Q: What does ML-r²SCAN give for orthorhombic Ti9Co2Cu3Pd6 in Pmmn, orthorhombic?
A: The bulk modulus B is 160 GPa.

Task: estimate the ML-r²SCAN result for tetragonal ScTiAlAsPd4 in P-4m2, tetragonal.
Answer: bulk modulus B 146 GPa

Q: What does ML-r²SCAN give for orthorhombic Ti2Bi2PtO10 in Pbcn, orthorhombic?
A: The bulk modulus B is 131 GPa.

Task: estimate the ML-r²SCAN result for cubic Cs8Mg5H15 in Fd-3, cubic.
Answer: bulk modulus B 16 GPa

Q: What does ML-r2SCAN+rVV10 give for tetragonal Sc2PtBi4 in P-4m2, tetragonal?
A: The bulk modulus B is 69 GPa.

Q: What does ML-r²SCAN give for tetragonal TiFeRhAl in I-4m2, tetragonal?
A: The bulk modulus B is 213 GPa.

Q: What does ML-r²SCAN give for ω-RhCu2Al7?
A: The bulk modulus B is 124 GPa.

Q: What does ML-r²SCAN give for tetragonal GaCuNi2Pt2Al2 in P-4m2, tetragonal?
A: The bulk modulus B is 191 GPa.

Task: estimate the ML-r²SCAN result for cubic MoCr2 in Fd-3m, cubic.
Answer: bulk modulus B 256 GPa

Q: What does ML-r²SCAN give for tetragonal HfCoSi in P4/mmm, tetragonal?
A: The bulk modulus B is 180 GPa.

Task: estimate the ML-r²SCAN result for orthorhombic Mg2ScInS5 in Cmc2_1, orthorhombic.
Answer: bulk modulus B 51 GPa

Q: What does ML-r²SCAN give for tetragonal CeCo2B2C in I4/mmm, tetragonal?
A: The bulk modulus B is 190 GPa.

Task: estimate the ML-r2SCAN+rVV10 result for triclinic Ta19CoS2O6 in P-1, triclinic.
Answer: bulk modulus B 209 GPa

Task: estimate the ML-r²SCAN result for TiPdCo5 in P4/mmm.
Answer: bulk modulus B 181 GPa

Task: estimate the ML-r²SCAN result for Ni2PdZn in P4/mmm.
Answer: bulk modulus B 179 GPa

Task: estimate the ML-r²SCAN result for Y3TlTe2N2O3 in Pc.
Answer: bulk modulus B 52 GPa

Task: estimate the ML-r2SCAN+rVV10 result for tetragonal SrAsBi2 in P4/mmm, tetragonal.
Answer: bulk modulus B 50 GPa

Q: What does ML-r²SCAN give for tetragonal Ca2Pd5Au2Bi in P4/mbm, tetragonal?
A: The bulk modulus B is 104 GPa.

Task: estimate the ML-r²SCAN result for MgZr2Ni3 in P4/mmm.
Answer: bulk modulus B 115 GPa

Task: estimate the ML-r2SCAN+rVV10 result for orthorhombic ZnSnSbP in I2_12_12_1, orthorhombic.
Answer: bulk modulus B 59 GPa

Task: estimate the ML-r²SCAN result for monoclinic Sc15InSi9Ag3Ir4 in C2, monoclinic.
Answer: bulk modulus B 110 GPa

Task: estimate the ML-r2SCAN+U result for rhombohedral AgCoF6 in R-3, rhombohedral.
Answer: bulk modulus B 28 GPa

Q: What does ML-r²SCAN give for orthorhombic Ca3SiP2RhAu6 in Pmmm, orthorhombic?
A: The bulk modulus B is 89 GPa.

Task: estimate the ML-r2SCAN+rVV10 result for monoclinic BaNaBS3 in C2/m, monoclinic.
Answer: bulk modulus B 32 GPa